Machine-learning estimates, not calculations

formula; theory; remark; ideal work of separation [J m-2]
Pm-3m NbIr3(100) on I4/mcm CuAl2(211); estimated r2SCAN+rVV10; -; 5.35
Pnma Ca2Ge(011) on I4/mmm Ba2HfS4(001); estimated r2SCAN+rVV10; -; 0.85
R-3m NaHoS2(10-14) on P42/nmc ZrO2(001); estimated r2SCAN+rVV10; -; 0.73
Im-3m Li(110) on Fm-3m Co(111); estimated r2SCAN+rVV10; -; 2.14
C2/c Nb2O5(100) on Pnna SnWO4(010); estimated r2SCAN+rVV10; -; 0.74
P6/mmm TaB2(10-12) on P2_12_12_1 BaGeO3(001); estimated r2SCAN+rVV10; this method failed a lab check: work of separation; 1.48
Cmcm LaRh(111) on I41/amd TiO2(101); estimated r2SCAN+rVV10; this method failed a lab check: work of separation; 1.57
Pm-3m MgAu(100) on Fm-3m K2PtCl6(100); estimated r2SCAN+rVV10; this method failed a lab check: work of separation; 0.55
P6/mmm AlB2(10-11) on P6_3mc CdSe(0001)A; estimated r2SCAN+rVV10; this method failed a lab check: work of separation; 0.67
Pt3Sn(111) on LaOCl(001) (matlockite structure); estimated r2SCAN+rVV10; this method failed a lab check: a work of adhesion's change between two substrates; 0.46
P4_132 Ta3Al2C(110) on P4_132 Mo3Al2C(110); estimated r2SCAN+rVV10; -; 5.82
Sr(001) on CeO2(111) (fluorite structure); estimated r2SCAN+rVV10; this method failed a lab check: a work of adhesion's change between two substrates; 1.76
Fm-3m Rb2TeCl6(100) on Cmc21 Si2N2O(110); estimated r2SCAN+rVV10; -; 0.65
P213 PdGa(100) on P63/mmc V2GaC(0001); estimated r2SCAN+rVV10; -; 3.85
Fm-3m Co2MnGa(100) on R-3m RbLuS2(0001); estimated r2SCAN+rVV10; this method failed a lab check: work of separation; 0.4
Im-3m Li(110) on Im-3m Cs(110); estimated r2SCAN+rVV10; -; 0.36
Fm-3m Au(100) on P4/mbm YB4(110); estimated r2SCAN+rVV10; -; 3.02
P4/mmm PdHg(110) on P63/mmc Re(0001); estimated r2SCAN+rVV10; -; 2.93
Fm-3m Co(111) on Pnma BaBr2(001); estimated r2SCAN+rVV10; this method failed a lab check: work of separation; 0.66
Fm-3m HfC(100) on P6_3/mmc Zr2InN(0001); estimated r2SCAN+rVV10; -; 3.31
Pb(001) on a MgGa2O4(001) substrate; estimated r2SCAN+rVV10; this method failed a lab check: a work of adhesion's change between two substrates; 0.44
Im-3m K(110) on P63/mcm Ti5Si3(10-11); estimated r2SCAN+rVV10; -; 0.92
Pm-3m ScAl3(110) on Fm-3m AgCl(110); estimated r2SCAN+rVV10; this method failed a lab check: work of separation; 1.99
P6_322 Ni3N(0001) on P-31c Ti6O(0001); estimated r2SCAN+rVV10; -; 6.29